# Output of a DFT surrogate for materials that may not exist (not calculations)

When C12H22P6O10 [P-1] is calculated with ML-r2SCAN+rVV10, the vm is 2.20 km/s.

When Cs8 Pb4 Sn1 [Fd3̄m, No. 227] is calculated with ML-r2SCAN+rVV10, the vm is 1.27 km/s.

We ran ML-DFT-r2SCAN on Ca12 Sc2 Zr1 [P4/nmm, No. 129] and found that its vm is 2.73 km/s.

We ran ML-DFT-r2SCAN on ordered Ag₂Te₀.₅S₂.₅ [I4/m, No. 87] and found that its vm is 2.25 km/s.

When B2 Ni3 Y1 [P6/mmm, No. 191] is calculated with ML-DFT-r2SCAN, the vm is 4.07 km/s.

We ran ML-DFT-r2SCAN on Al1 Ir1 Mg1 Pt1 [I4̄m2, No. 119] and found that its vm is 3.03 km/s.

We ran ML-DFT-r2SCAN on Ca3 Hf1 Y8 Zn2 [Cmm2, No. 35] and found that its vm is 2.48 km/s.

When Y3RhNi2In2Sn [Amm2] is calculated with ML-DFT-r2SCAN, the vm is 2.47 km/s.

We ran ML-DFT-r2SCAN on thorium monocarbide [Fm3̄m, No. 225] and found that its vm is 3.04 km/s.

We ran ML-DFT-r2SCAN on Co2 Cu1 Lu1 Y4 Zn2 [F4̄3m, No. 216] and found that its vm is 2.44 km/s.

We ran ML-DFT-r2SCAN on Ca2YTmLu2Mg9 [P-3m1] and found that its vm is 2.80 km/s.

We ran ML-DFT-r2SCAN on Ca2SiZrO6 [Fm-3m] and found that its vm is 5.70 km/s.